Learned estimates of DFT results for known or invented materials

With ML-r2SCAN+rVV10 with HSE06 band edges, we obtain for the NiSi2(111)/single-layer WS2 junction (remark: this method failed a lab check) a Schottky barrier height for electrons of 0.7 eV.

Calculations on antisite Mg on the N sublattice in TaMg2N3 (Cmc21) with ML-r2SCAN with HSE06 band edges (remark: further charges may be stable) yield a trap level Et − Ev (-1/0) of 3.5 eV.

With ML-r2SCAN, we obtain for crystalline WInC2 on an a-ZrO2 substrate (remark: a learned potential made the glass) an unrelaxed Wad of 1.1 J m⁻².

Calculations on the (0001) surface of GaCuO2 (P3121) with ML-r2SCAN yield an ionization potential of 5.1 eV.

With an ML model of a dielectric-dependent hybrid+SOC, we obtain for the interface of β-Al0.75In0.25GaO3 with β-(Al0.25Ga0.75)2O3 on β-Al0.75In0.25GaO3(−201) (remark: this method failed a lab check) a VBO (β-Al0.75In0.25GaO3 − β-Al0.5Ga1.5O3) of 0.1 eV.

With an ML model of the study of a defect (r2SCAN, against HSE06's band edges), we obtain for an Ag interstitial in SnMgCu2Te4 (I-4) (remark: further charges may be stable) a defect formation energy E_f (EF at midgap, most favorable chemical potentials) of 0.8 eV.

Calculations on Ba5Mg5Al3Sb3 (P-6m2) with ML-r2SCAN, quasi-harmonic to first order yield an average linear CTE at 300 K (r2SCAN) of 16 ppm/K.

With ML-r2SCAN, we obtain for BiSn5Y8 (I-4) a predicted band gap of 0.0 eV.

Calculations on La(111) on top of baddeleyite-structured ZrO2(−111) with ML-r2SCAN+rVV10 with HSE06 band edges yield a Schottky barrier height for electrons of 0.8 eV.

Calculations on SnInF3 (Cm) with ML-r2SCAN+rVV10 yield an average electron effective mass of 0.7 m_e.

Calculations on IrRh3Ni2 (P4/mmm) with ML-r2SCAN yield a plasma frequency of 6.1 eV.

Calculations on a-As0.42Se0.26Si0.21Te0.11 with ML-r2SCAN+D3 (remark: a learned potential made the glass) yield a predicted band gap (tail states excluded) of 1.6 eV.

Calculations on C10H12BN3O2 (Pc) with ML-r2SCAN+rVV10 yield an average electron effective mass of 5 m_e.

With ML-HSE06, we obtain for Co2Y2Se5(110) (C2/c) (from the bulk band edges) an ionization potential of 6.0 eV.

With ML-PBEsol, we obtain for AuGe(011) (Pmma) a surface energy σ of 0.7 J m⁻².

Calculations on amorphous Fe91H9 at 2.249 g/cm³ with ML-r2SCAN+rVV10 (remark: a learned potential made the glass) yield an E_form of 0.2 eV atom⁻¹.